ML-r2SCAN predicts that tetragonal Fe2Ni5Pt intermetallic (I4/mmm) has a shear modulus of 101 GPa.
ML-r2SCAN gives a dilute Au impurity in bcc Cr a solution energy E_sol (elemental solute reference) of 1.01 eV.
ML-r2SCAN predicts that Si35.3Y2.3O39.3N23.1 glass (remark: a learned potential made the glass) has a DC dielectric constant of 6.27.
an ML model of a learned potential predicts that amorphous Ge42As27S31 has a density ρ of 4.07 g/cm3.
ML-HSE06 + SOC gives the interface of GaAs0.6875P0.25Sb0.0625 with Al0.0625Ga0.9375As, pseudomorphic on Ge(110) (remark: this method failed a lab check) a VBM of GaAs0.6875P0.25Sb0.0625 relative to Al0.0625Ga0.9375As of 0.05 eV.
ML-r2SCAN gives the a-SiO2/a-HfO2 interface with Ce–P oxide interlayer (cation ratio 50:50) (remark: a learned potential made the glass; this method failed a lab check; the HfO2 is largely crystalline) a ΔVth of -0.584 V.
ML-HSE06 gives the (131) surface plane of orthorhombic Na2MoS4 (sodium molybdenum sulfide) (Cmcm) (from the bulk band edges) an ionisation energy of 6.34 eV.
ML-r2SCAN predicts that a-SiO2/(Ca,Li)Ox/a-HfO2 (interlayer with Ca:Li = 50:50 and 3.6×10¹⁴ cations cm⁻²) (remark: a learned potential made the glass; this method failed a lab check; the HfO2 is largely crystalline) has a ΔVth of -0.865 V.
ML-r2SCAN+rVV10 gives a neutral Ge vacancy in ScGeTe3 (P-31m) (Ge-rich) a ΔEf of 1.92 eV.
ML-r2SCAN+rVV10 predicts that the Br_O–O_Br double antisite in monoclinic C14H11BrO2S (P21) (charge: 0) has a swap energy ΔE_swap for two nearby atoms of 2.39 eV.
ML-r2SCAN+U and HSE06 predicts that monoclinic SrV3O5 (strontium vanadium oxide) (P21/m) has a static dielectric constant ε0 of 19.8.
ML-r2SCAN+rVV10 with HSE06 band edges predicts that a Se_Te center in hexagonal GaTe (gallium telluride) (P63/mmc) (remark: further charges may be stable) has a (-1/0) charge transition level above the VBM of 1.10 eV.
ML-r2SCAN predicts that cubic GdCu4Cd intermetallic (F-43m) has an estimated electronic band gap of 0.00 eV.
ML-r2SCAN gives SrCo2Ga2B (Cc) a resistivity ρ at 300 K of 39.8 μΩ cm.
ML-r2SCAN gives orthorhombic BaLaAl4Zn8Ag2 (Cmcm) a plasma frequency ωp of 3.51 eV.
ML-r2SCAN+rVV10 predicts that the Na2O(110)/NiAl(110) interface (remark: this method failed a lab check) has an ideal work of separation of 1.38 J/m^2.
ML-r2SCAN gives the Pd impurity in Rh at T = 650 K a Gibbs energy of GB segregation of -0.24 eV.
ML-r2SCAN+rVV10 with HSE06 band edges gives CuPd(110) on CaWO4(001) (scheelite structure) an n-type Schottky barrier height of 1.49 eV.
ML-r2SCAN+rVV10 gives rhombohedral EuY3CuRh intermetallic (R3m) an estimated electronic band gap of 0.00 eV.
ML-r2SCAN+rVV10 with HSE06 band edges predicts that the CaTiO3(001)/Rh(001) interface has an n-type Schottky barrier height of 0.55 eV.
ML-RPBE gives the (110) surface plane of cubic RuAl intermetallic (Pm-3m) a ΔE_ads(OH) at the RPBE level of -0.30 eV.
an ML model of a dielectric-dependent hybrid + SOC predicts that BaZr0.5Sn0.5O3/CaSnO3 on BaTiO3(001) (remark: this method failed a lab check) has a CBM of CaSnO3 relative to BaZr0.5Sn0.5O3 of -2.20 eV.
ML-r2SCAN gives the (001) surface of Ti4Mo3Ir (Pmmm) a surface energy σ of 2.35 J/m^2.
ML-r2SCAN gives the (011) surface plane of orthorhombic Mn3GaC (manganese gallium carbide) (Cmcm) a vacuum work function of 4.23 eV.
ML-r2SCAN with HSE06 band edges gives Pt2Ga3 in contact with BP(110) (remark: this method failed a lab check) an n-type Schottky barrier height of 1.42 eV.
ML-HSE06 + SOC gives the interface of In0.8125Ga0.1875As0.875Sb0.125 with Al0.9375Ga0.0625Sb, pseudomorphic on GaSb(001) (remark: this method failed a lab check) a CBM of Al0.9375Ga0.0625Sb relative to In0.8125Ga0.1875As0.875Sb0.125 of 1.37 eV.
ML-r2SCAN+D3 gives amorphous As19Ge29Se47S5 (remark: a learned potential made the glass) an estimated bandgap energy with band tails omitted of 1.55 eV.
ML-r2SCAN+rVV10 gives cubic KSb2Mo3O4F11 (Pn-3m) a mh* of 7.6 m0.
ML-r2SCAN predicts that ScNiFeSn (F-43m) has a plasma frequency ωp of 3.37 eV.
ML-r2SCAN predicts that the (20-21) surface of CaMgAg (P-62m) has a surface energy σ of 0.75 J/m^2.
an ML model of a dielectric-dependent hybrid + SOC predicts that the interface of β-AlIn0.25Ga0.75O3 with β-Al0.5In0.5GaO3, pseudomorphic on β-Ga2O3(001) (remark: this method failed a lab check) has a CBM of β-Al0.5In0.5GaO3 relative to β-AlIn0.25Ga0.75O3 of -0.57 eV.
ML-r2SCAN predicts that trigonal Ta3VGa2C2 (tantalum vanadium gallium carbide) (P3m1) has a ΔEf of -0.57 eV atom⁻¹.